Q: What does ML-HSE06 + spin-orbit coupling give for the junction between AlAs₁₋ₓSbₓ (x = 0.25) and AlAs₁₋ₓSbₓ (x = 0.5), coherently strained to (001)-oriented Zn₀.₆₂₅Cd₀.₃₇₅Se (remark: this method failed a lab check)?
A: The barrier height for holes going from AlAs₀.₇₅Sb₀.₂₅ to AlAs₀.₅Sb₀.₅ is -0.26 eV.

Task: estimate the ML-HSE06 + spin-orbit coupling result for the junction between Al₀.₈₇₅Ga₀.₁₂₅As₀.₅₆₂₅P₀.₄₃₇₅ and ZnSe₁₋ₓTeₓ (x = 0.25), coherently strained to (110)-oriented GaAs (remark: this method failed a lab check).
Answer: barrier height for holes going from Al₀.₈₇₅Ga₀.₁₂₅As₀.₅₆₂₅P₀.₄₃₇₅ to ZnSe₀.₇₅Te₀.₂₅ -0.06 eV

Task: estimate the ML-HSE06 + spin-orbit coupling result for the junction between In₀.₁₈₇₅Ga₀.₈₁₂₅As₀.₁₂₅Sb₀.₈₇₅ and In₀.₂₅Al₀.₇₅As₀.₇₅Sb₀.₂₅, coherently strained to (110)-oriented GaSb (remark: this method failed a lab check).
Answer: barrier height for holes going from In₀.₁₈₇₅Ga₀.₈₁₂₅As₀.₁₂₅Sb₀.₈₇₅ to In₀.₂₅Al₀.₇₅As₀.₇₅Sb₀.₂₅ 0.58 eV

Task: estimate the ML-HSE06 + spin-orbit coupling result for the junction between InₓGa₁₋ₓAs (x = 0.5) and In₀.₈₁₂₅Al₀.₁₈₇₅As₀.₇₅P₀.₂₅, coherently strained to (001)-oriented InP (remark: this method failed a lab check).
Answer: barrier height for holes going from In₀.₅Ga₀.₅As to In₀.₈₁₂₅Al₀.₁₈₇₅As₀.₇₅P₀.₂₅ 0.15 eV

Q: What does ML-HSE06 + spin-orbit coupling give for the junction between Hg₀.₂₅Cd₀.₇₅Se₀.₃₇₅Te₀.₆₂₅ and Zn₀.₀₆₂₅Cd₀.₅₆₂₅Mg₀.₃₇₅Te, coherently strained to (001)-oriented CdTe (remark: this method failed a lab check)?
A: The barrier height for holes going from Hg₀.₂₅Cd₀.₇₅Se₀.₃₇₅Te₀.₆₂₅ to Zn₀.₀₆₂₅Cd₀.₅₆₂₅Mg₀.₃₇₅Te is 0.25 eV.

Q: What does ML-HSE06 + spin-orbit coupling give for Al0.1875Ga0.8125P/AlAs0.1875P0.8125 on GaP(001) (remark: this method failed a lab check)?
A: The barrier height for holes going from Al₀.₁₈₇₅Ga₀.₈₁₂₅P to AlAs₀.₁₈₇₅P₀.₈₁₂₅ is 0.31 eV.

Task: estimate the ML-HSE06 + spin-orbit coupling result for the junction between GaSb and In₀.₃₁₂₅Al₀.₆₈₇₅As₀.₆₂₅P₀.₃₇₅, coherently strained to (001)-oriented In₀.₂₅Al₀.₇₅As (remark: this method failed a lab check).
Answer: barrier height for holes going from GaSb to In₀.₃₁₂₅Al₀.₆₈₇₅As₀.₆₂₅P₀.₃₇₅ 1.48 eV

Task: estimate the ML-HSE06 + spin-orbit coupling result for the junction between AlₓGa₁₋ₓAs (x = 0.3125) and Al₀.₅₆₂₅Ga₀.₄₃₇₅As₀.₆₂₅P₀.₃₇₅, coherently strained to (001)-oriented GaP (remark: this method failed a lab check).
Answer: barrier height for holes going from Al₀.₃₁₂₅Ga₀.₆₈₇₅As to Al₀.₅₆₂₅Ga₀.₄₃₇₅As₀.₆₂₅P₀.₃₇₅ 0.39 eV

Q: What does ML-HSE06 + spin-orbit coupling give for the junction between AlₓGa₁₋ₓN (x = 0.5) and Mg₀.₁₈₇₅Cd₀.₁₂₅Zn₀.₆₈₇₅O, coherently strained to (101̄0)-oriented ZnO (remark: this method failed a lab check)?
A: The barrier height for holes going from Al₀.₅Ga₀.₅N to Mg₀.₁₈₇₅Cd₀.₁₂₅Zn₀.₆₈₇₅O is -0.13 eV.

Task: estimate the ML-HSE06 + spin-orbit coupling result for the junction between Zn₀.₀₆₂₅Cd₀.₉₃₇₅S₀.₀₆₂₅Te₀.₉₃₇₅ and CdₓMg₁₋ₓTe (x = 0.9375), coherently strained to (001)-oriented CdTe (remark: this method failed a lab check).
Answer: barrier height for holes going from Zn₀.₀₆₂₅Cd₀.₉₃₇₅S₀.₀₆₂₅Te₀.₉₃₇₅ to Cd₀.₉₃₇₅Mg₀.₀₆₂₅Te 0.04 eV

Task: estimate the ML-HSE06 + spin-orbit coupling result for InAs0.9375P0.0625/GaAs0.8125P0.1875 on GaAs(001) (remark: this method failed a lab check).
Answer: barrier height for holes going from InAs₀.₉₃₇₅P₀.₀₆₂₅ to GaAs₀.₈₁₂₅P₀.₁₈₇₅ 0.38 eV

Task: estimate the ML-HSE06 + spin-orbit coupling result for AlAs0.375Sb0.625/Hg0.125Mg0.875S on Ge(110) (remark: this method failed a lab check).
Answer: barrier height for holes going from AlAs₀.₃₇₅Sb₀.₆₂₅ to Hg₀.₁₂₅Mg₀.₈₇₅S 2.54 eV

Q: What does ML-HSE06 + spin-orbit coupling give for In0.3125Al0.6875As0.125P0.875/In0.0625Al0.9375P on GaAs0.625P0.375(001) (remark: this method failed a lab check)?
A: The barrier height for holes going from In₀.₃₁₂₅Al₀.₆₈₇₅As₀.₁₂₅P₀.₈₇₅ to In₀.₀₆₂₅Al₀.₉₃₇₅P is 0.21 eV.

Q: What does ML-HSE06 + spin-orbit coupling give for the junction between Si₁₋ₓGeₓ (x = 0.3125) and Si₁₋ₓGeₓ (x = 0.21875), coherently strained to (001)-oriented Si₀.₅₆₂₅Ge₀.₄₃₇₅ (remark: this method failed a lab check)?
A: The barrier height for holes going from Si₀.₆₈₇₅Ge₀.₃₁₂₅ to Si₀.₇₈₁₂₅Ge₀.₂₁₈₇₅ is 0.05 eV.

Q: What does ML-HSE06 + spin-orbit coupling give for the junction between InAs and Hg₀.₃₁₂₅Cd₀.₆₈₇₅S₀.₆₂₅Se₀.₃₇₅, coherently strained to (110)-oriented CdS₀.₆₂₅Te₀.₃₇₅ (remark: this method failed a lab check)?
A: The barrier height for holes going from InAs to Hg₀.₃₁₂₅Cd₀.₆₈₇₅S₀.₆₂₅Se₀.₃₇₅ is 0.77 eV.

Q: What does ML-HSE06 + spin-orbit coupling give for the junction between AlAs and AlₓGa₁₋ₓP (x = 0.0625), coherently strained to (001)-oriented GaAs (remark: this method failed a lab check)?
A: The barrier height for holes going from AlAs to Al₀.₀₆₂₅Ga₀.₉₃₇₅P is -0.25 eV.